Estimated by a model fitted to DFT

Crystal; Space group; System; Functional; Remark; Result
wurtzite gallium mononitride; -; Co_i–In_Ga center; ML-HSE06; -; pair binding energy (In_Ga^0 + Co_i^3+ -> (In_Ga-Co_i)^3+, > 0 is attractive) -0.01 eV
Al2O3; R-3c; As migration by the interstitial mechanism, corundum, charge +3; surrogate r2SCAN; -; migration barrier 2.95 eV
monoclinic hafnium dioxide; P21/c, #14; diffusion of interstitial Cr, monoclinic, charge state +2; ML-predicted r2SCAN; -; migration barrier 2.91 eV
diamond cubic elemental silicon; Fd-3m, #227; F_i–Cr_i center; surrogate HSE06; shallow levels aren't counted; transition level ε(2+/0) measured down from the CBM 0.9 eV
monoclinic ZrO2; P21/c; N on O's site next to Sb on Zr's site; ML-predicted HSE06; shallow levels aren't counted; transition level ε(6+/5+) measured down from the CBM 4.51 eV
HfSiO4; I41/amd; vacancy of Hf next to interstitial Na; ML-HSE06; -; pair binding energy (neutral pair from neutral constituents, > 0 is attractive) 7.57 eV
α-quartz silicon(IV) oxide; -; O_i–Re_Si center; ML-predicted HSE06; shallow levels aren't counted; transition level ε(1-/2-) measured down from the CBM 0.85 eV
tetragonal germanium oxide; P42/mnm, #136; diffusion of interstitial La, rutile, charge state +3; ML-r2SCAN; -; migration barrier 1.49 eV
wurtzite AlN; P63mc; Al on N's site next to B on Al's site; surrogate HSE06; shallow levels aren't counted; transition level ε(0/1-) measured from the VBM 4.16 eV
zinc-blende carborundum; -; V_Si–Cl_C center; estimated HSE06; -; pair binding energy (Cl_C^1+ + V_Si^1- + e⁻ -> (Cl_C-V_Si)^1-, > 0 is attractive) 5.05 eV
tetragonal titanium(IV) oxide; P42/mnm, #136; diffusion of the Y_Ti-V_Ti complex, rutile, charge state -5; ML-r2SCAN; -; migration barrier 2.04 eV